Estimates, from a fitted model

For each compound: ML-estimated refractive index; ML-estimated bulk modulus K [GPa]; ML-estimated volume per atom V₀ [Å^3]; ML-estimated Debye temperature θ_D [kelvin]; ML-estimated formation enthalpy per atom [eV per atom]
Na2Ni2Cr3S12 = 3.22 39.1 18.76 303 -0.71
AgAs2C2K = 2.12 16.9 27.2 170 0.36
NH4CdF3 = 1.49 28.2 9.72 296 -1.41
Mg3Si3B2O12 = 1.65 145 9.59 769 -3.09
CrH5Pd4O8 (P-1) = 2.36 89 9.84 351 -1.02
K3Rb3Al2F12 = 1.37 38.1 16.49 319 -3.45
Si1.9Ge0.1N2O = 1.82 139 11.93 827 -1.81
MgAs2O6 = 1.83 146 9.91 622 -1.90
LiScCuF6 (P-31c) = 1.47 58 11.46 435 -3.22
CsGaGeO4 = 1.66 44.9 17.70 290 -2.17
Zn3Ga2Ge3O12 = 1.89 162 10.55 517 -2.04
AgBiOCl2 = 2.29 46.2 20.8 176 -0.98
Sr0.08Ba0.92SiF6 (R-3m) = 1.43 58 12.97 341 -3.85
GdTaS4 = 3.06 73 21.5 260 -1.61
Na2Co2Ni3F12 = 1.48 74 11.70 430 -2.44
GeC = 2.77 198 11.92 741 0.12
(NH4)2CF6 = 1.35 13.7 8.97 287 -1.27
SiAg2F6 (Fm-3m) = 1.47 46.1 13.09 215 -2.44
NaAlTiH2O5 = 1.77 70 10.28 582 -2.49
Se3Ba2O8 = 1.77 35.0 17.33 242 -1.88
Zn0.258Ba0.258Ca0.398Sr0.085F2 = 1.48 63 14.31 346 -3.80
Na2Ba(CO3)2 = 1.60 44.7 13.11 335 -2.19
K6Sr(SeO5)2 = 1.57 35.4 17.70 287 -1.85
RbFeBr3 = 1.82 17.4 29.7 144 -1.34
SbH6CN3F6 = 1.51 13.4 10.74 231 -1.13
Er2.985Nd0.015Al5O12 = 1.83 189 10.73 633 -3.67
TmScO3 (Pnma) = 2.07 176 12.05 514 -3.94
FeRh3Br11 = 2.52 20.0 26.4 148 -0.60
Li2ZnH4(SeO5)2 (P21/c) = 1.63 40.6 10.26 384 -1.31
NaNbZn4O7 = 1.97 110 12.05 410 -2.11
MgTl2H8W2O12 = 1.81 30.8 12.41 236 -1.54
MgRu2O5 = 2.95 171 10.91 487 -1.62